Estimates only: a machine-learned model predicted what each named method would give, and no value below is a calculation or measurement. Some random noise has been added.

With exchange and correlation described by ML-estimated r²SCAN+rVV10, the relaxed separation work (lower of the values for leaving the impurity on the film or on the substrate) for RuAl(110) in contact with spinel-structured MgAl2O4(001) across an interface containing an amount of O equivalent to 2/3 ML (remark: this method failed a lab check: a work of adhesion's change between two substrates) is 1.2 J/m^2.
System: the Bi_Si–Cl_Si complex in diamond cubic silicon; functional: ML-estimated hybrid DFT (HSE06); binding energy of the complex (positive means attraction) for neutral defects: 1.46 eV.
Property: relaxed work of separation (impurity left on the energetically preferred surface); system: TiN(001) deposited over O impurities at 3.4e14 cm⁻² on ZrO2(-111) (baddeleyite type) (remark: not checked against measurements); ML-estimated DFT (r2SCAN) value: 1.4 J/m^2.
The ML-estimated hybrid DFT (HSE06) result for the binding energy (positive if bound) for neutral defects of Ca on Ge's site next to Ca on Ge's site in diamond-cubic Ge (Fd-3m) is about 2.5 eV.
We consider a single Ta interstitial at the Hf3Ge2/Si(100) interface (remark: an idealized interface), for which the ML-estimated DFT (r2SCAN) bulk-to-interface transfer energy (dopant energy at the best interface site minus that in the semiconductor) is about -2.5 eV.
[ML-estimated r²SCAN+rVV10] The relaxed interfacial work of separation for Cr(110) deposited over 12.1 atoms of Mg per square nanometre on ZrO2(111) (baddeleyite type) (remark: this method failed a lab check: a work of adhesion's change between two substrates) is about 1.54 J/m^2.
Note that the ML-estimated DFT (r2SCAN) best-site segregation energy for one N atom in an interstitial position in the interfacial region of TaV2/Si(110) (remark: an idealized interface) is about -1.83 eV.
As for S substituting for Si at an interface site in the Ni3Ge/Si(110) stack (remark: an idealized interface), the interface segregation energy (referenced to the dopant inside the semiconductor, negative if the best interface site attracts it) with ML-estimated DFT (r2SCAN) comes out at -2.73 eV.
The ML-estimated hybrid DFT (HSE06) prediction for the binding energy (positive if they attract) (between neutral defects) of As on Si's site next to interstitial Pt in diamond cubic Si (Fd-3m) is 0.6 eV.
Entry for an extra Nb atom between lattice sites added to a vacancy decorated with three Bi on adjacent substitutional sites in α-Ge: ML-estimated hybrid DFT (HSE06) trapping energy (energy released when the neutral cluster binds one more neutral interstitial) = about 1.6 eV.
The entry for a vacancy decorated with one Zn on adjacent substitutional sites in diamond-cubic Ge (Fd-3m) after capturing the C_i defect (remark: all defects neutral) records the ML-estimated hybrid DFT (HSE06) binding energy of the added interstitial as 4.9 eV.
The short answer is that the ML-estimated hybrid DFT (HSE06) pairing energy for neutral defects (isolated defects minus complex) for Se(N)-Se(N) in aluminum nitride is -0.1 eV.
The ML-estimated hybrid DFT (HSE06) functional places the interstitial binding energy (relative to the existing neutral cluster and a distant neutral interstitial, positive if bound) for the complex formed when one Fe atom in an interstitial position joins a vacancy whose nearest neighbours include three In in α-Ge at about 1.9 eV.
